A machine-learned model estimated all of the following values to approximate the stated functional; they are not calculations or measurements. Some random noise has been added.

If ML-estimated hybrid DFT (HSE06) is used for a complex of an O vacancy and Y on the Ga site in InGaZnO₄ (indium gallium zinc oxide) (P2/m, No. 10, ordered alloy), the resulting E_bind (neutral pair from neutral constituents, positive if bound) is 0.16 eV.
Evaluating the binding energy (neutral pair from neutral constituents, isolated defects minus complex) for a nearest-neighbor V_Al–O_i pair in θ-Al2O3 with ML-estimated hybrid DFT (HSE06) gives 4.3 eV.
The ML-estimated hybrid DFT (HSE06) prediction for the complex binding energy for neutral defects (> 0 is attractive) of interstitial O next to interstitial Zr in ceria (CeO2) (Fm-3m) is 2.7 eV.
ML-estimated hybrid DFT (HSE06) predicts the E_bind (isolated defects minus complex) for neutral defects for O on Se's site next to interstitial Ni in zinc-blende ZnSe (F-43m) to be 0.9 eV.
Going by ML-estimated hybrid DFT (HSE06), the pair binding energy (neutral defects, positive = bound) for the hafnium-fluorine pair (Hf_i–F_O) in monoclinic Ga2O3 should be about -1.12 eV.
Evaluating the Eb (positive means attraction) for neutral pair from neutral constituents for a complex of a boron-for-silicon substitution and an antimony-for-silicon substitution (B_Si–Sb_Si) in β-N4Si3 (P63/m, hexagonal) with ML-estimated hybrid DFT (HSE06) gives 5.0 eV.
Applied to B on Ce's site next to Sb on O's site in ceria (CeO2) (Fm-3m), ML-estimated hybrid DFT (HSE06) gives the binding energy of the complex (neutral defects, isolated defects minus complex) as 4.8 eV.
Question: For a complex of a F interstitial and substitutional Sc on the Zr site (Fᵢ–Sc_Zr) in zircon-type ZrSiO₄, what is the Eb (positive = bound) for neutral pair from neutral constituents in ML-estimated hybrid DFT (HSE06)? Answer: 0.70 eV.
If ML-estimated hybrid DFT (HSE06) is used for a Cr interstitial neighboring a Pd interstitial in beta-Ga2O3 (C2/m), the resulting binding energy (positive if they attract) (between neutral defects) is about 1.55 eV.
Next is a complex of a Na interstitial and a Mn interstitial in A-lanthanum sesquioxide, where ML-estimated hybrid DFT (HSE06) puts the E_bind for neutral pair from neutral constituents (> 0 is attractive) at about 1.3 eV.
The value we adopt for the ML-estimated hybrid DFT (HSE06) binding energy of the complex for neutral pair from neutral constituents (positive = bound) of the complex formed by a substitutional C impurity at the Zn site and Sc at an interstitial site (C_Zn–Scᵢ) in ZnO is 2.68 eV.
The association energy (positive if bound) for neutral defects obtained with ML-estimated hybrid DFT (HSE06) for a zirconium atom occupying a zinc lattice site neighboring the sulfur interstitial in monoclinic InGaZnO$_4$ (P2/m, ordered alloy) is 2.6 eV.
For the boron–boron complex (B_{i}–B_{i}) in antiferrodistortive STO, the pairing energy (neutral defects, isolated defects minus complex) expected from ML-estimated hybrid DFT (HSE06) is -0.5 eV.
This section concerns a single Se atom replacing S and an added Mn atom on top of the layer in adjacent positions in the 1L-MoS2 lattice (remark: all defects neutral), whose binding energy in ML-estimated hybrid DFT (HSE06) is 0.7 eV.
For interstitial Mo next to interstitial W in 2H-WSe2 (P63/mmc), we find the ML-estimated hybrid DFT (HSE06) association energy (positive = bound) for neutral defects to be about 3.5 eV.
